Crystal & Symmetry & Functional & Phonon-limited resistivity at 300 K [μΩ cm] \\
\hline
titanium diphosphide & #194 & ML-DFT (r2SCAN) & 42.6 \\
copper ditelluride & #164 & ML-PBEsol with spin–orbit coupling & 21.1 \\
Y3TaCd3Co2 & Pm-3m & ML-DFT (r2SCAN) & 49 \\
Ni$_3$Cu$_3$Sc$_4$CaB & #194 & ML-DFT (r2SCAN) & 49 \\